compound & symmetry & method & result \\
\hline
Ga$_3$Al$_9$Mg$_4$Ba$_{16}$ & #6 & ML-DFT (r2SCAN) & ħω_p 1.17 eV \\
Pd$_3$Nb$_3$Hf$_2$ & #71 & ML-DFT (r2SCAN) & ħω_p 4.48 eV \\
NbPd2N9 & P4/mmm & ML-DFT (r2SCAN) & ħω_p 2.89 eV \\
Y2Ni4PtGe3 & P-4m2 & ML-DFT (r2SCAN) & ħω_p 4.19 eV \\
Zr$_3$HfSi$_4$ & #221 & ML-r²SCAN, from the Fermi surface & mean intraband plasma frequency 3.32 eV \\
Ga$_4$Co$_2$B$_5$Ir$_3$Pd$_6$ & #62 & ML-r²SCAN, from the Fermi surface & mean intraband plasma frequency 2.53 eV \\
Rh2Ir & P63/mmc & ML-DFT (r2SCAN) & ħω_p 8.39 eV \\
TiNb4Ir5 & P4/mmm & ML-DFT (r2SCAN) & ħω_p 6.72 eV \\
Y4Al8InPd5 & P-1 & ML-DFT (r2SCAN) & ħω_p 3.40 eV \\
MoSc$_2$ & #21 & an ML model of the bands' velocities (r²SCAN, with PBEsol's spin-orbit correction) & intraband plasma energy at the r2SCAN level 2.38 eV \\
Ga$_3$AuY$_3$ & #12 & ML-DFT (r2SCAN) & ħω_p 2.37 eV \\
Ba2InSbAs & P21/m & ML-r²SCAN+rVV10 & ħω_p 2.09 eV \\
PdW$_2$B & #63 & ML-DFT (r2SCAN) & ħω_p 4.24 eV \\
BiAg$_5$InS$_5$ & #141 & ML-r²SCAN+rVV10, from the Fermi surface & mean intraband plasma frequency 2.70 eV \\
Cu$_4$Zn$_6$Sr & #187 & ML-DFT (r2SCAN) & ħω_p 5.97 eV \\
Zn2CoRh & Fm-3m & ML-DFT (r2SCAN) & ħω_p 4.59 eV \\
Zn$_3$AgY & #63 & ML-DFT (r2SCAN) & ħω_p 5.22 eV \\
Sn$_4$Co$_4$In$_3$AlTe$_4$ & #111 & ML-DFT (r2SCAN) & ħω_p 1.12 eV \\
ZnRuPdFe & #119 & ML-DFT (r2SCAN) & ħω_p 3.95 eV \\
Pd$_5$MoSe$_2$ & #63 & ML-r²SCAN+rVV10 & ħω_p 2.67 eV \\
Ni$_4$CaGe & #65 & ML-DFT (r2SCAN) & ħω_p 4.00 eV \\
Pd$_2$IrHf & #123 & ML-DFT (r2SCAN) & ħω_p 4.53 eV \\
PdTl$_4$Se$_7$ & #12 & ML-DFT (r2SCAN) & ħω_p 1.92 eV \\
Mg$_5$GdSb$_4$ & #164 & ML-r²SCAN+rVV10, from the Fermi surface & mean intraband plasma frequency 1.95 eV \\
Cu$_2$Al$_5$Ta$_{11}$ & #65 & ML-DFT (r2SCAN) & ħω_p 2.97 eV \\
Zr$_2$Se & #141 & ML-r²SCAN+rVV10 & ħω_p 2.80 eV \\
AgGaY$_6$Se$_5$S$_2$ & #12 & ML-r²SCAN+rVV10 & ħω_p 1.57 eV \\
TlRh$_2$As$_2$ & #129 & ML-DFT (r2SCAN) & ħω_p 3.81 eV \\
AlTiZrP & #164 & ML-DFT (r2SCAN) & ħω_p 2.78 eV \\
PuSi$_2$BiP$_2$O$_2$ & #26 & ML-DFT (r2SCAN) & ħω_p 1.31 eV \\
AlFeY$_4$ & #124 & ML-DFT (r2SCAN) & ħω_p 1.84 eV \\
Mg$_3$Sb$_2$Pd$_{18}$Pt$_6$Au$_9$ & #125 & ML-DFT (r2SCAN) & ħω_p 3.78 eV \\